Estimates for ideal, clean interfaces

film of Ni(001) on Sc-ended ScB<sub>2</sub>(0001) (aluminium diboride type) / estimated r2SCAN+rVV10 (remark: this method has passed no lab check, and failed one on pairs that react) / work of separation: 4.5 J/m²
I4<sub>1</sub>/a SrMoO<sub>4</sub>(001) covered by P6<sub>3</sub>/mmc Be(0001) / estimated r2SCAN+rVV10 (remark: this method failed a lab check: work of separation) / work of separation: 0.5 J/m²
Pm-3m PrMg(100) covered by P4/mmm TiAl(101) / estimated r2SCAN+rVV10 / work of separation: 2.2 J/m²
Pm-3m TmMg(110) on F-43m ZnTe(110) / estimated r2SCAN+rVV10 (remark: this method failed a lab check: work of separation) / work of separation: 1.6 J/m²
Pm-3m FeCo(110) covered by Pm-3m BaNbO<sub>3</sub>(111) / estimated r2SCAN+rVV10 / work of separation: 3.2 J/m²
Pm-3m AuZn(100) covered by Fd-3m TiW(100) [bcc (100)] / estimated r2SCAN+rVV10 / work of separation: 4.1 J/m²
P6/mmm ZrB<sub>2</sub>(10-11) covered by I4/mmm MoSi<sub>2</sub>(001) / estimated r2SCAN+rVV10 / work of separation: 3.4 J/m²
R-3m MgCN<sub>2</sub>(01-12) covered by P4/nmm LiOH(001) / estimated r2SCAN+rVV10 / work of separation: 0.3 J/m²
Pnma Ru2Si(010) on Fm-3m Au(100) / estimated r2SCAN+rVV10 / work of separation: 3.1 J/m²
I4/mmm Ba2SnO4(001) on Fm-3m K2PtCl6(100) / estimated r2SCAN+rVV10 / work of separation: 0.3 J/m²
Pm-3m YZn(100) covered by Pnma Ni<sub>2</sub>Si(101) / estimated r2SCAN+rVV10 / work of separation: 3.5 J/m²
Pm-3m AuZn(110) on I4/mcm W5Si3(100) / estimated r2SCAN+rVV10 / work of separation: 2.6 J/m²
I4/mcm W<sub>5</sub>Si<sub>3</sub>(101) covered by P6/mmm NbAu<sub>2</sub>(10-10) / estimated r2SCAN+rVV10 / work of separation: 5.2 J/m²
P-42<sub>1</sub>m AgYTe<sub>2</sub>(100) covered by P4<sub>1</sub>32 Nb<sub>3</sub>Al<sub>2</sub>C(100) / estimated r2SCAN+rVV10 (remark: this method failed a lab check: work of separation) / work of separation: 1.8 J/m²
Fm-3m KI(100) covered by Pca2<sub>1</sub> ZrO<sub>2</sub>(100) / estimated r2SCAN+rVV10 / work of separation: 0.4 J/m²
Pm-3n Nb3Sn(110) on F-43m GaN(110) / estimated r2SCAN+rVV10 (remark: this method failed a lab check: work of separation) / work of separation: 3.6 J/m²